Task: estimate the ML-r2SCAN with hybrid band edges result for Dy0.8Hf0.2O1.6 in contact with GaN (remark: a learned potential made the glass; this method failed a lab check; 4f levels left out).
Answer: conduction band lineup (Dy0.8Hf0.2O1.6 measured from GaN) 1.44 eV

Q: What does ML-r2SCAN with HSE06 band edges give for Ti3Ga on diamond(001) (remark: this method failed a lab check)?
A: The n-type Schottky barrier height is 3.64 eV.

Task: estimate the ML-r2SCAN+rVV10 result for Ca5P3H (space group P63/mcm).
Answer: effective hole mass 0.283 m_0

Q: What does ML-DFT (r2SCAN) give for the (11-20) surface of Cr4Ru (space group R-3m)?
A: The work function Φ is 4.64 eV.

Q: What does an ML model of a dielectric-dependent hybrid+SOC give for La0.5Y0.5Al0.5In0.5O3/Ba0.5Sr0.5HfO3 on SrTiO3(001) (remark: this method failed a lab check)?
A: The conduction band lineup (Ba0.5Sr0.5HfO3 measured from La0.5Y0.5Al0.5In0.5O3) is -0.76 eV.

Q: What does ML-DFT (r2SCAN) give for ZrRu3O8 (space group Immm)?
A: The E_form is -1.75 eV/atom.

Task: estimate the ML-DFT (r2SCAN) result for WRe5Ga6Sn6 (space group Pmm2).
Answer: E_form 0.04 eV/atom

Task: estimate the ML-DFT (r2SCAN) result for BaCa (space group Cmcm).
Answer: E_form 0.01 eV/atom

Task: estimate the ML-r2SCAN with hybrid band edges result for Si0.6Sr0.4O0.97N0.42 in contact with WSe2 monolayer (remark: a learned potential made the glass; this method failed a lab check).
Answer: conduction band lineup (Si0.6Sr0.4O0.97N0.42 measured from WSe2) 2.42 eV

Task: estimate the ML-r2SCAN+rVV10 with HSE06 band edges result for Cu(111) on ZrO2(−111) (baddeleyite structure).
Answer: n-type Schottky barrier height 1.55 eV

Q: What does ML-DFT (r2SCAN) give for RbScO2 (space group R-3m)?
A: The predicted band gap E_g is 3.90 eV.

Q: What does ML-DFT (r2SCAN) give for Bi8Ir(PF6)7F6 (space group P-1)?
A: The E_form is -2.58 eV/atom.